Surrogate-model predictions

Crystal	Functional	Remark	Result
Rh(001) on LaGaO3(010) (orthorhombic perovskite structure)	ML-predicted r2SCAN+rVV10	this method failed a lab check: a work of adhesion's change between two substrates	ideal work of separation (W_sep) 2.4 J/m^2
cubic SrTiO3 (100)/orthorhombic Cs2Se3 (010) interface	ML-predicted r2SCAN+rVV10	-	separation work 0.59 J/m^2
cubic NaBr (110)/orthorhombic BaI2 (101) interface	ML-predicted r2SCAN+rVV10	-	separation work 0.32 J/m^2
hexagonal La (0001)/tetragonal CuInS2 (101) interface	ML-predicted r2SCAN+rVV10	this method failed a lab check: work of separation	separation work 2.31 J/m^2
Fd-3m ZrW2(110) on Im-3m Mo(110)	ML-predicted r2SCAN+rVV10	-	separation work 5.17 J/m^2
anti-K2NiF4-type Ca4Bi2O (001)/trigonal GaAsO4 (01-12) interface	ML-predicted r2SCAN+rVV10	-	separation work 1.25 J/m^2
Pm-3m ScAl3(110) on Fm-3m ThSe(100)	ML-predicted r2SCAN+rVV10	-	separation work 1.47 J/m^2
hexagonal Ru2B3 (10-10)/hexagonal PdTe (10-10) interface	ML-predicted r2SCAN+rVV10	-	separation work 1.82 J/m^2